compound; symmetry; system; functional; remark; result
BaLa2Y10 intermetallic; Fmmm; -; ML-DFT-r2SCAN; -; energy of formation 0.06 eV/atom
NbZrPbAgO6; R3; -; ML-DFT-r2SCAN; -; electronic permittivity by r2SCAN 5.83
Te2AsPtCl3; I-4; -; ML-DFT-HSE06; -; estimated band gap 1.59 eV
Ga4TlCd4KSe6S6; P1; (01-1)-oriented surface; ML-DFT-r2SCAN; -; surface energy 0.38 J/m2
Ba2NaSiO4F; I4/mcm; -; ML-DFT-r2SCAN; without LO-TO splitting; top optical phonon 892 cm-1
Ir(100)/1L ZrSe2 junction; -; -; ML-r2SCAN+rVV10 with HSE06 band edges; this method failed a lab check; electron barrier 0.50 eV
TaKO2F2; Ama2; -; ML-DFT-r2SCAN; without LO-TO splitting; top optical phonon 851 cm-1
amorphous C68Ga32 at 2.777 g/cm³; -; -; ML-r2SCAN+rVV10; a learned potential made the glass; formation energy 0.45 eV/atom